Surrogate-model predictions

crystal; symmetry; system; method; remark; result
α-quartz SiO2; P3_221; F substituting for O adjacent to a vanadium interstitial defect; estimated hybrid DFT (HSE06); -; pairing energy ((F_O–vanadium_i)^{-1} formed from F_O^{-1} + vanadium_i^{0}, energy released on pairing) 0.98 eV
La2O3; -; interstitial Br atoms carrying total charge -1, hexagonal; surrogate HSE06; -; activation energy for migration 0.93 eV
fluorite CeO2; -; Se substituting for O next to an extra, interstitial Li atom; estimated HSE06; -; neutral binding energy 0.25 eV
2H-AlN; -; nearest-neighbor pair of an extra, interstitial Co atom and Fe at an Al site; ML-estimated HSE06; shallow levels aren't counted; ε(+1/0) referenced to the valence band edge 2.6 eV
2H-MoS2; P63/mmc; extra, interstitial Cu atom beside Ti in place of one Mo atom; ML-estimated HSE06; -; binding energy of the 0 complex 0.7 eV
monoclinic ZrO2; -; nearest-neighbor pair of substitutional Zn on the Zr sublattice and In in place of one Zr atom; ML-predicted HSE06; -; complex binding energy with E_F at the conduction band's bottom -0.22 eV
SiC; -; interstitial Ti atoms with charge +1, 3C; surrogate HSE06; -; energy barrier for diffusion (excluding formation) 2.19 eV
wurtzite BeO; P63mc; N on O's site next to interstitial Ni; ML-HSE06; shallow levels aren't counted; ε(+2/+1) above the valence band maximum 0.53 eV
diamond cubic Si; Fd-3m; Pt on Si's site next to interstitial vanadium (V, which isn't a vacancy); ML-HSE06; shallow levels aren't counted; transition level above valence band (+1/0) 0.62 eV
zinc-blende SiGe; -; complex of antimony replacing a silicon atom and a N_i interstitial, an ordered alloy; ML-predicted HSE06; shallow levels aren't counted; +1/0 thermodynamic level below the CBM 0.95 eV
bulk 2H-WS2; -; nearest-neighbor pair of Hf on the W site and C replacing a S atom; surrogate HSE06; shallow levels aren't counted; location of ε(-1/-2) above the valence band edge 0.85 eV
sinoite (Si2N2O); -; 1NN complex of an extra Cr atom between lattice sites with one Ca atom in place of a host Si atom; estimated HSE06; -; pair binding energy at total charge +1 2.57 eV
monoclinic Ga2O3; -; complex of vanadium at an interstitial site and a Si substitutional on O; estimated HSE; shallow levels aren't counted; transition level above valence band (+1/0) 3.34 eV
wurtzite GaN; P63mc; single Ca atom replacing Ga and C at an interstitial site on neighbouring sites; ML-estimated HSE06; -; reaction energy gain for Ca_Ga(-1) + C_i(0) → Ca_Ga–C_i(-1) 0.59 eV
CdTe; F-43m; In on interstitial sites [+3], zinc-blende; ML-predicted r2SCAN; -; rate-limiting migration barrier 0.95 eV
germanium; -; N on Ge's site next to interstitial Cl; ML-estimated HSE06; -; binding energy in the neutral charge state 2.17 eV
InGaZnO4; P2/m; nearest-neighbor pair of Zr substituting for In and Mg replacing a Ga atom, an ordered alloy; estimated HSE06; shallow levels aren't counted; thermodynamic charge transition level (+1/0) from the valence band 0.13 eV
AlAs; F-43m; Zn_i^0, zinc-blende; estimated r2SCAN; -; migration enthalpy 0.89 eV
zinc-blende ZnTe; -; interstitially diffusing Fe carrying total charge 0; estimated r2SCAN; -; rate-limiting migration barrier 0.52 eV
ZnSe; F-43m; substitutional C on the Se sublattice diffusing with a Se vacancy with charge 0, zinc-blende; ML-predicted r2SCAN; -; activation energy for migration 1.96 eV
bixbyite Y2O3; -; K occupying one Y site with an empty O lattice site as its nearest neighbour; estimated HSE06; -; binding energy (positive if they attract) (between neutral defects) 6.83 eV
BN; F-43m; mobile interstitial Se with charge -2, zinc-blende; ML-predicted r2SCAN; -; long-range migration barrier 3.03 eV
Cu2O; Pn-3m; Sn migration by the interstitial mechanism, cuprite, charge +4; ML-estimated HSE06; -; migration barrier 1.14 eV
zinc-blende GaAs; F-43m; nearest-neighbour configuration of the Zr_Ga substitutional defect and Be substituting for Ga; estimated HSE06; -; binding energy of the neutral pair 1.66 eV